Estimated by a model fitted to DFT

CuInS2(101) on top of InP(110) / ML-r2SCAN+rVV10 / separation work 0.95 J/m^2
Ta2N(11-2-1) on top of Hf(10-11) / ML-r2SCAN+rVV10 / separation work 5.19 J/m^2
Pt2B(0001) on top of ThTe(111) / ML-r2SCAN+rVV10 / separation work 3.92 J/m^2
ScAl3(100) on top of BaH2(100) / ML-r2SCAN+rVV10 (remark: this method failed a lab check: work of separation) / separation work 1.23 J/m^2
TiSi2(111) [Fddd] on top of MgF2(110) / ML-r2SCAN+rVV10 (remark: this method failed a lab check: work of separation) / separation work 0.29 J/m^2
GaAs(110) on top of SrCl2(110) / ML-r2SCAN+rVV10 / separation work 0.35 J/m^2
P6/mmm ThIr5(10-10) on I-42d ZnCN2(100) / ML-r2SCAN+rVV10 (remark: this method failed a lab check: work of separation) / separation work 1.78 J/m^2
MoP2(010) on top of MgI2(01-11) / ML-r2SCAN+rVV10 (remark: this method failed a lab check: work of separation) / separation work 0.28 J/m^2